Surrogate-model predictions

tetragonal MnIr (112)/hexagonal La (0001) | surrogate r2SCAN+rVV10 | work per unit area to separate the interface into two free surfaces 3.36 J/m²
cubic Au (100)/tetragonal BaTe3 (101) | surrogate r2SCAN+rVV10 (remark: this method failed a lab check: work of separation) | work per unit area to separate the interface into two free surfaces 1.14 J/m²
trigonal Co2AlSi2 (0001)/tetragonal Pt2Si (112) | surrogate r2SCAN+rVV10 | work per unit area to separate the interface into two free surfaces 2.73 J/m²
tetragonal BaNb4O6 (001)/tetragonal Hf5Te4 (110) | surrogate r2SCAN+rVV10 | work per unit area to separate the interface into two free surfaces 1.09 J/m²
cubic KMgF3 (110)/hexagonal Si3N4 (10-10) | surrogate r2SCAN+rVV10 | work per unit area to separate the interface into two free surfaces 1.08 J/m²
Li(110) on LiTaO3(10−10) (lithium niobate structure) | surrogate r2SCAN+rVV10 (remark: this method failed a lab check: a work of adhesion's change between two substrates) | reversible work per unit area to separate the interface into two free surfaces 1.49 J/m²
Fm-3m ScB12(100) on Fm-3m Rh(100) | surrogate r2SCAN+rVV10 | work per unit area to separate the interface into two free surfaces 5.31 J/m²
Ag (001)/Ga-ended Ti2GaC (0001) | surrogate r2SCAN+rVV10 (remark: this method has passed no lab check, and failed one on pairs that react) | reversible work per unit area to separate the interface into two free surfaces 2.14 J/m²
RuAl(110) on TaSi2(11−21) (C40 structure) | surrogate r2SCAN+rVV10 (remark: this method has passed no lab check, and failed one on pairs that react) | reversible work per unit area to separate the interface into two free surfaces 4.02 J/m²
cubic HfIr3 (110)/cubic Tl2PtCl6 (110) | surrogate r2SCAN+rVV10 (remark: this method failed a lab check: work of separation) | work per unit area to separate the interface into two free surfaces 1.87 J/m²
tetragonal CuAl2 (110)/orthorhombic PdGe (101) | surrogate r2SCAN+rVV10 | work per unit area to separate the interface into two free surfaces 2.29 J/m²
hexagonal YSi2 (10-11)/cubic K2O (111) | surrogate r2SCAN+rVV10 (remark: this method failed a lab check: work of separation) | work per unit area to separate the interface into two free surfaces 0.41 J/m²
cubic ScS (100)/cubic LaP (100) | surrogate r2SCAN+rVV10 (remark: this method failed a lab check: work of separation) | work per unit area to separate the interface into two free surfaces 0.82 J/m²
cubic Cr3Si (111)/trigonal Sb2Te (0001) | surrogate r2SCAN+rVV10 | work per unit area to separate the interface into two free surfaces 2.61 J/m²
Im-3m W(110) on Fm-3m Mg2Si(110) | surrogate r2SCAN+rVV10 (remark: this method failed a lab check: work of separation) | work per unit area to separate the interface into two free surfaces 3.41 J/m²
monoclinic NbAs2 (001)/trigonal Ti2O (01-11) | surrogate r2SCAN+rVV10 | work per unit area to separate the interface into two free surfaces 2.9 J/m²
P63/mmc Hf3Al3C5(0001) on F-43m BeS(111)A | surrogate r2SCAN+rVV10 (remark: this method failed a lab check: work of separation) | work per unit area to separate the interface into two free surfaces 2.39 J/m²
cubic Nb (111)/cubic ZrRu (111) | surrogate r2SCAN+rVV10 | work per unit area to separate the interface into two free surfaces 6.2 J/m²
Pb (001)/AlF3 (01−12) | surrogate r2SCAN+rVV10 (remark: this method failed a lab check: a work of adhesion's change between two substrates) | reversible work per unit area to separate the interface into two free surfaces 0.25 J/m²
orthorhombic Y4C5 (010)/hexagonal WN (0001) | surrogate r2SCAN+rVV10 | work per unit area to separate the interface into two free surfaces 4.03 J/m²
Ni (001)/Y2Si2O7 (110) | surrogate r2SCAN+rVV10 (remark: this method failed a lab check: a work of adhesion's change between two substrates) | reversible work per unit area to separate the interface into two free surfaces 1.36 J/m²
Cu(001) on LiF(001) (rock salt structure) | surrogate r2SCAN+rVV10 (remark: this method failed a lab check: a work of adhesion's change between two substrates) | reversible work per unit area to separate the interface into two free surfaces 0.37 J/m²
rhombohedral B (01-12)/monoclinic InNbO4 (010) | surrogate r2SCAN+rVV10 | work per unit area to separate the interface into two free surfaces 3.32 J/m²
Nb (110)/corundum-type Ga2O3 (11−20) | surrogate r2SCAN+rVV10 (remark: this method failed a lab check: a work of adhesion's change between two substrates) | reversible work per unit area to separate the interface into two free surfaces 3.35 J/m²
trigonal TiSe2 (0001)/tetragonal TaTe4 (110) | surrogate r2SCAN+rVV10 | work per unit area to separate the interface into two free surfaces 0.24 J/m²
cubic CsCl (100)/trigonal Te (10-10) | surrogate r2SCAN+rVV10 | work per unit area to separate the interface into two free surfaces 0.22 J/m²
rhombohedral As (0001)/cubic NdTe (100) | surrogate r2SCAN+rVV10 | work per unit area to separate the interface into two free surfaces 0.75 J/m²
4H SiC (0001)A/rhombohedral ScCl3 (0001) | surrogate r2SCAN+rVV10 | work per unit area to separate the interface into two free surfaces 0.29 J/m²
cubic CdS (110)/cubic RbI (110) | surrogate r2SCAN+rVV10 | work per unit area to separate the interface into two free surfaces 0.34 J/m²
tetragonal YB4 (001)/cubic ZnAl2S4 (100) | surrogate r2SCAN+rVV10 (remark: this method failed a lab check: work of separation) | work per unit area to separate the interface into two free surfaces 2.16 J/m²
orthorhombic Ir3Si4 (100)/cubic NaCl (110) | surrogate r2SCAN+rVV10 (remark: this method failed a lab check: work of separation) | work per unit area to separate the interface into two free surfaces 0.46 J/m²
Im-3m Nb(110) on Pnma Pt2Ge3(201) | surrogate r2SCAN+rVV10 | work per unit area to separate the interface into two free surfaces 3.72 J/m²